Estimates from a network trained on simulations for known or invented materials (not first-principles results)

According to ML-HSE, the (40$\bar{3}$) face of Y$_4$Ag$_7$Bi$_3$P$_2$Se$_{18}$ (No. 12) (from the bulk band edges) has a VBM depth below vacuum of 5.4 eV. According to ML-HSE, the (0001) face of GaS (No. 166) (from the bulk band edges) has a VBM depth below vacuum of 6.1 eV. According to ML-HSE, the (130) surface of Ca8ZrTiN8 (P2221) (from the bulk band edges) has a VBM depth below vacuum of 3.0 eV. According to ML-HSE, the (101) surface of NiAu2S4 (I-4) (from the bulk band edges) has a VBM depth below vacuum of 6.4 eV. According to ML-r²SCAN, the (20-1) surface of CaCuO2 (P21/m) (from the bulk band edges) has a VBM depth below vacuum of 3.8 eV. At the ML-r²SCAN level, the (001) face of Fe$_2$Ge$_2$O$_7$ (No. 5) (from the bulk band edges) shows a VBM depth below vacuum of 8.3 eV. At the ML-HSE level, the (110) face of ordered Hf$_{0.5}$Ti$_{0.5}$O$_2$ (No. 109) (from the bulk band edges) shows a VBM depth below vacuum of 8.5 eV. At the ML-r²SCAN level, the (11$\bar{2}$0) face of ordered ZnSe$_{0.5}$Te$_{0.5}$ (No. 160) (from the bulk band edges) shows a VBM depth below vacuum of 5.4 eV. At the ML-r²SCAN level, the (10-1) surface of YGdO3 (P-1) (from the bulk band edges) shows a VBM depth below vacuum of 5.4 eV. According to ML-HSE, the (001) surface of BaB4O7 (C2/c) (from the bulk band edges) has a VBM depth below vacuum of 7.4 eV. At the ML-r²SCAN level, the (100) face of ZrNb$_2$O$_7$ (No. 205) (from the bulk band edges) shows a VBM depth below vacuum of 9.1 eV. At the ML-HSE level, the (100) face of SnAs$_4$Se$_8$ (No. 216) (from the bulk band edges) shows a VBM depth below vacuum of 5.4 eV. According to ML-r2SCAN+U, the (111) surface of Bi2NiMnO6 (C2/c) (from the bulk band edges) has a VBM depth below vacuum of 5.3 eV. According to ML-r2SCAN+rVV10, the (0001) face of Ge$_2$Bi$_2$Se$_5$ (No. 164) (from the bulk band edges) has a VBM depth below vacuum of 5.4 eV. At the ML-HSE level, the (010) face of Li$_2$BeGeO$_4$ (No. 7) (from the bulk band edges) shows a VBM depth below vacuum of 8.0 eV. At the ML-r²SCAN level, the (010) face of Ra$_6$Lu$_3$Pa$_3$Ti$_2$O$_{22}$ (No. 2) (from the bulk band edges) shows a VBM depth below vacuum of 4.7 eV. At the ML-r²SCAN level, the (10$\bar{1}$1) face of Ba$_9$CuBiSe$_3$O$_{20}$ (No. 194) (from the bulk band edges) shows a VBM depth below vacuum of 3.8 eV. According to ML-r²SCAN, the (010) face of GaFe$_3$Ge$_4$O$_{14}$ (No. 14) (from the bulk band edges) has a VBM depth below vacuum of 7.8 eV. At the ML-r²SCAN level, the (01$\bar{1}$8) face of GdSeF (No. 166) (from the bulk band edges) shows a VBM depth below vacuum of 5.7 eV. According to ML-r2SCAN+rVV10, the (111) face of CaAgSb (No. 216) (from the bulk band edges) has a VBM depth below vacuum of 2.6 eV. According to ML-HSE, the (0001) face of CaRuWO$_6$ (No. 149) (from the bulk band edges) has a VBM depth below vacuum of 5.1 eV. At the ML-HSE level, the (110) surface of C14H16O4S (Pbam) (from the bulk band edges) shows a VBM depth below vacuum of 6.2 eV. According to ML-HSE, the (010) surface of Bi4Ti3O12 (Pc) (from the bulk band edges) has a VBM depth below vacuum of 7.2 eV. At the ML-HSE level, the (210) face of SrTiO$_3$ (No. 221) (from the bulk band edges) shows a VBM depth below vacuum of 6.4 eV. According to ML-HSE, the (010) face of LiSnBr$_3$ (No. 36) (from the bulk band edges) has a VBM depth below vacuum of 6.8 eV. At the ML-HSE level, the (001) face of Sc$_2$O$_3$ (No. 60) (from the bulk band edges) shows a VBM depth below vacuum of 7.4 eV. At the ML-HSE level, the (001) face of Li$_2$BaSiTe$_4$ (No. 121) (from the bulk band edges) shows a VBM depth below vacuum of 5.0 eV. According to ML-HSE, the (001) face of Li$_4$Ni$_3$Co(PO$_4$)$_4$ (No. 6) (from the bulk band edges) has a VBM depth below vacuum of 7.3 eV. At the ML-r²SCAN level, the (110) face of ordered InAs$_{0.5}$P$_{0.5}$ (No. 115) (from the bulk band edges) shows a VBM depth below vacuum of 5.2 eV. According to ML-r2SCAN+rVV10, the (001) surface of Ba3CaPb2Se6 (C2) (from the bulk band edges) has a VBM depth below vacuum of 4.3 eV. According to ML-HSE, the (101) face of ordered Zr$_{0.4}$Ti$_{0.6}$Fe$_2$O$_5$ (No. 62) (from the bulk band edges) has a VBM depth below vacuum of 7.2 eV. According to ML-r²SCAN, the (001) surface of AgCd2BiS4 (I-42m) (from the bulk band edges) has a VBM depth below vacuum of 5.5 eV.